Task: estimate the ML-r2SCAN result for trigonal ScAl3Ag10Ge2 [P3m1, No. 156] (remark: probably metallic, and in good metals electrons carry most of the heat).
Answer: minimum lattice thermal conductivity κ_min 0.632 W/mK